README: all listed values are machine-learned estimates of what the stated method would give and should not be cited as calculations or measurements. Some random noise has been added.

Question: For gallium substituting for Si in the interfacial region of YGe/silicon(111) (remark: an idealized interface), what is the dopant segregation energy (best interface site relative to the semiconductor interior, negative if the interface is preferred) in ML-predicted r²SCAN? Answer: -1.3 eV.
The ML-predicted r²SCAN result for the best-site segregation energy of germanium on a host lattice site at an interface site in the Rh₂Ge (Co2Si type)/silicon(100) stack (remark: an idealized interface) is about 0.1 eV.
For the cobalt interstitial at the interface of osmium on germanium(111) (remark: an idealized interface), the ML-predicted r²SCAN interface segregation energy (lowest-energy interface site minus semiconductor bulk site) is -2.21 eV.
Applied to bismuth substituting for Si at an interface site in the ruthenium dioxide (rutile type)/silicon(100) stack (remark: an idealized interface), ML-predicted r²SCAN gives the dopant segregation energy as -1.6 eV.
For the segregation energy per atom (most stable interface position minus a position inside the semiconductor) of substitutional phosphorus on the Si site at the plane of contact between hafnium diboride (AlB2 type) and silicon(100) (remark: an idealized interface), ML-predicted r²SCAN yields -1.6 eV.
At the ML-predicted r²SCAN level, the interfacial dopant segregation energy for a single sulfur atom replacing Si at the interface that silicon(100) forms with niobium digermanide (CrSi2 type) (remark: an idealized interface) is -2.5 eV.
The entry for the zinc interstitial located at the silicon(100)/Mg₀.₈Al₀.₂O₁.₁ boundary (remark: an idealized interface; a learned potential made the glass) records the ML-predicted r²SCAN interfacial segregation energy (energy at the preferred interface site, taking the semiconductor interior as zero) as -0.50 eV.
The ML-predicted r²SCAN interfacial segregation energy for the copper interstitial at the junction of Y₅Sn₃ and silicon(100) (remark: an idealized interface) is -1.26 eV.
Property: segregation energy (final minus initial energy as the dopant leaves the semiconductor interior for the best interface site); system: the lithium interstitial at the interface of Zr₀.₉Al₀.₁O₁.₉₅ on silicon(100) (remark: an idealized interface; a learned potential made the glass); ML-predicted r²SCAN value: -1.87 eV.
In the ML-predicted r²SCAN description of interstitial boron at the boundary between silicon(110) and a film of Er₃Si₅ (remark: an idealized interface), the dopant segregation energy (best interface site relative to the semiconductor interior, negative if the interface is preferred) is -4.74 eV.
ML-predicted r²SCAN predicts the solute segregation energy (energy with the dopant at its preferred interface site less that with it in the semiconductor) for interstitial chlorine at the boundary between germanium(100) and a film of Ti₃Cu₄ (remark: an idealized interface) to be -2.7 eV.
This section concerns interstitial oxygen at the silicon(100) face beneath a layer of Ga₀.₉Al₀.₁O₁.₅ (remark: an idealized interface; a learned potential made the glass), whose bulk-to-interface transfer energy (dopant energy at the best interface site minus that in the semiconductor) in ML-predicted r²SCAN is about -1.70 eV.
The segregation energy (negative when the best interface site is more stable than a site inside the semiconductor) that ML-predicted r²SCAN assigns to the Cr_i defect in the interfacial region of cobalt monosilicide/silicon(110) (remark: an idealized interface) is -2.37 eV.
[ML-predicted r²SCAN] The segregation energy (best interface site versus semiconductor bulk, negative values favour pile-up) for one aluminum atom in place of a host Si atom at the junction of YZn and silicon(110) (remark: an idealized interface) is about -1.6 eV.
For an interstitial fluorine atom at the interface of silicon(100) with an overlayer of niobium nitride (remark: an idealized interface), the bulk-to-interface transfer energy (dopant energy at the best interface site minus that in the semiconductor) expected from ML-predicted r²SCAN is -1.3 eV.
The ML-predicted r²SCAN prediction for the segregation energy (energy change on moving the dopant from inside the semiconductor to its most stable interface site) of an extra platinum atom between lattice sites at the interface of germanium(110) with an overlayer of YPt₃ (remark: an idealized interface) is -1.86 eV.
